Ta₂C(0001)/InAs(111)A contact | ML-r2SCAN+rVV10 with HSE06 band edges (remark: this method failed a lab check) | electron barrier: -0.2 eV